Approximate values from a learned model (not simulated directly):

With ML-r2SCAN with HSE06 band edges, we obtain for vanadium incorporated on the gallium sublattice in monoclinic Ga7BN8 in Cm, monoclinic (in the growth that favours it most) (remark: further charges may be stable) a formation energy with Fermi level in mid gap of 0.84 eV. With ML-r2SCAN+rVV10, we obtain for amorphous Hf0.52Zr0.39B0.09O1.4N0.37 (remark: a learned potential made the glass) a density of 7.60 g/cm³. With ML-r2SCAN+rVV10 with HSE06 band edges, we obtain for ML MoS2 supported on Mo(111) (remark: this method failed a lab check) an electron barrier of 0.72 eV. With ML-r²SCAN, we obtain for ZrHf5N6 in C2/m a plasma frequency of 8.04 eV.